Approximate values from a learned model for real and hypothetical materials (not simulated directly):

ML-r2SCAN meta-GGA run on amorphous SiO2/HfO2 with a mixed-oxide dipole layer (75% Th, 25% Pb) (remark: a learned potential made the glass; this method failed a lab check; the HfO2 is largely crystalline) finished: Vth change = -0.498 V
ML-r2SCAN meta-GGA run on amorphous SiO2/HfO2 with a mixed-oxide dipole layer (75% La, 25% Gd) (remark: a learned potential made the glass; this method failed a lab check; the HfO2 is largely crystalline) finished: Vth change = -0.608 V
ML-r2SCAN meta-GGA run on stack with a mixed oxide of beryllium (50%) and vanadium (50%) between amorphous SiO2 and amorphous HfO2 at a coverage of 10.9×10¹⁴ cations/cm² (remark: a learned potential made the glass; this method failed a lab check; the HfO2 is largely crystalline) finished: Vth change = -0.007 V
ML-r2SCAN meta-GGA run on stack with a mixed oxide of scandium (50%) and cerium (50%) between amorphous SiO2 and amorphous HfO2 at a coverage of 10.9×10¹⁴ cations/cm² (remark: a learned potential made the glass; this method failed a lab check; the HfO2 is largely crystalline) finished: Vth change = -0.378 V
ML-r2SCAN meta-GGA run on amorphous SiO2/HfO2 with a mixed-oxide dipole layer (75% Gd, 25% Sc) (remark: a learned potential made the glass; this method failed a lab check; the HfO2 is largely crystalline) finished: Vth change = -0.380 V
ML-r2SCAN meta-GGA run on amorphous SiO2/HfO2 with a mixed-oxide dipole layer (75% Lu, 25% Al) (remark: a learned potential made the glass; this method failed a lab check; the HfO2 is largely crystalline) finished: Vth change = -0.175 V
ML-r2SCAN meta-GGA run on amorphous SiO2/HfO2 with a mixed-oxide dipole layer (75% Sm, 25% Ta) (remark: a learned potential made the glass; this method failed a lab check; the HfO2 is largely crystalline) finished: Vth change = -0.357 V
ML-r2SCAN meta-GGA run on amorphous SiO2/HfO2 with a mixed-oxide dipole layer (75% Ra, 25% La) (remark: a learned potential made the glass; this method failed a lab check; the HfO2 is largely crystalline) finished: Vth change = -1.025 V
ML-r2SCAN meta-GGA run on amorphous SiO2/HfO2 with a mixed-oxide dipole layer (50% Nb, 50% Ti) (remark: a learned potential made the glass; this method failed a lab check; the HfO2 is largely crystalline) finished: Vth change = -0.164 V
ML-r2SCAN meta-GGA run on amorphous SiO2/HfO2 with a mixed-oxide dipole layer (75% Yb, 25% Ga) (remark: a learned potential made the glass; this method failed a lab check; the HfO2 is largely crystalline) finished: Vth change = -0.182 V
ML-r2SCAN meta-GGA run on amorphous SiO2/HfO2 with a mixed-oxide dipole layer (75% Ta, 25% Ho) (remark: a learned potential made the glass; this method failed a lab check; the HfO2 is largely crystalline) finished: Vth change = -0.132 V
ML-r2SCAN meta-GGA run on amorphous SiO2/HfO2 with an oxide layer of W (remark: a learned potential made the glass; this method failed a lab check; the HfO2 is largely crystalline) finished: Vth change = -0.222 V
ML-r2SCAN meta-GGA run on amorphous SiO2/HfO2 with a mixed-oxide dipole layer (50% Ge, 50% V) (remark: a learned potential made the glass; this method failed a lab check; the HfO2 is largely crystalline) finished: Vth change = -0.179 V
ML-r2SCAN meta-GGA run on amorphous SiO2/HfO2 with an oxide layer of 50% La and 50% Yb, at 3.6×10¹⁴ cations/cm² (remark: a learned potential made the glass; this method failed a lab check; the HfO2 is largely crystalline) finished: Vth change = -0.468 V
ML-r2SCAN meta-GGA run on amorphous SiO2/HfO2 with an oxide layer of 75% Nb and 25% Ti (remark: a learned potential made the glass; this method failed a lab check; the HfO2 is largely crystalline) finished: Vth change = -0.199 V
ML-r2SCAN meta-GGA run on amorphous SiO2/HfO2 gate stack with 3.6×10¹⁴ cations/cm² in its PaO_x dipole layer (remark: a learned potential made the glass; this method failed a lab check; the HfO2 is largely crystalline) finished: Vth change = -0.213 V
ML-r2SCAN meta-GGA run on amorphous SiO2/HfO2 with a mixed-oxide dipole layer (50% Lu, 50% Ga) (remark: a learned potential made the glass; this method failed a lab check; the HfO2 is largely crystalline) finished: Vth change = -0.083 V
ML-r2SCAN meta-GGA run on amorphous SiO2/HfO2 with a mixed-oxide dipole layer (75% Sn, 25% Be) (remark: a learned potential made the glass; this method failed a lab check; the HfO2 is largely crystalline) finished: Vth change = 0.003 V
ML-r2SCAN meta-GGA run on amorphous SiO2/HfO2 with a mixed-oxide dipole layer (75% Li, 25% Bi) (remark: a learned potential made the glass; this method failed a lab check; the HfO2 is largely crystalline) finished: Vth change = -1.014 V
ML-r2SCAN meta-GGA run on amorphous SiO2/HfO2 with a mixed-oxide dipole layer (50% Gd, 50% U) (remark: a learned potential made the glass; this method failed a lab check; the HfO2 is largely crystalline) finished: Vth change = -0.226 V
ML-r2SCAN meta-GGA run on amorphous SiO2/HfO2 with a mixed-oxide dipole layer (75% Ra, 25% P) (remark: a learned potential made the glass; this method failed a lab check; the HfO2 is largely crystalline) finished: Vth change = -1.097 V
ML-r2SCAN meta-GGA run on amorphous SiO2/HfO2 with a mixed-oxide dipole layer (75% Pa, 25% Gd) (remark: a learned potential made the glass; this method failed a lab check; the HfO2 is largely crystalline) finished: Vth change = -0.191 V
ML-r2SCAN meta-GGA run on amorphous SiO2/HfO2 with a mixed-oxide dipole layer (75% Rb, 25% La) (remark: a learned potential made the glass; this method failed a lab check; the HfO2 is largely crystalline) finished: Vth change = -1.813 V
ML-r2SCAN meta-GGA run on amorphous SiO2/HfO2 with an oxide layer of 75% Sn and 25% Na (remark: a learned potential made the glass; this method failed a lab check; the HfO2 is largely crystalline) finished: Vth change = -0.449 V